These calculated values have been blurred a little, so none is exact

Compound	Space group	System	Theory	Remark	Result
fluorite CaF2	-	-1 state of diffusing Br interstitials	approximate r2SCAN	-	kinetic barrier to long-range diffusion (within the (1 1 1) plane) 0.14 eV
rutile GeO2	-	interstitial Sn atom, q = +4	approximate r2SCAN	-	rate-limiting migration barrier (along [0 1 0]) 2.7 eV
Hf0.5Zr0.5O2 in hafnia's polar orthorhombic form, with Hf and Zr in alternate (001) planes	-	interstitial Li atom [+1]	approximate HSE06	-	hopping barrier for long-range diffusion (along [1 0 0]) 1.12 eV
zinc-blende ZnS	-	Mo on interstitial sites with charge 0	approximate r2SCAN	At the highest saddle the closed shell isn't the lowest electronic state; If the spin changes on the way, to 4 unpaired electrons, the barrier in r2SCAN could be as low as 0.73 eV; If the spin changes on the way, to 4 unpaired electrons, the barrier in HSE06 could be as low as 0.77 eV; If the spin changes on the way, to 2 unpaired electrons, the barrier in r2SCAN in the smaller cell could be as low as 1.20 eV	long-range migration barrier (in all three dimensions) 2.05 eV
SiC	P63mc	gallium hopping via vacancies, 4H, on Si's site, paired with a vacancy of Si, charge -2, unpaired electrons: 3	approximate HSE06	The lowest form has the vacancy as far from the guest as the definition allows, so they may repel, and be kept together only by the definition; At the lowest form or the saddle a carrier is only weakly bound, and spreads over much of the supercell; If the spin changes on the way, to 1 unpaired electrons, the barrier in r2SCAN could be as low as 3.64 eV; If the spin changes on the way, to 1 unpaired electrons, the barrier in HSE06 could be as low as 3.52 eV	activation energy for migration (within the (0 0 1) plane) 3.72 eV
Y2O3	-	interstitial Pd atom with charge 0, bixbyite	approximate HSE06	-	migration barrier (in all three dimensions) 0.18 eV